{"formula": "Hf4V5Al6", "sg": "Cm", "xc": "ML-PBEsol", "bulk modulus [GPa]": 138}
{"formula": "(100) PdLi surface", "sg": "Pnma", "xc": "ML-RPBE", "adsorption energy of atomic oxygen at the GGA-RPBE level [eV]": -0.31}
{"formula": "Al3CoY3Si2", "sg": "P-62m", "xc": "ML-r2SCAN", "modulus of rigidity [GPa]": 77}
{"formula": "Fe", "sg": "P6_3/mmc", "case": "dilute Ga solute", "xc": "ML-r2SCAN", "E_sol relative to the pure solute element [eV]": -0.42}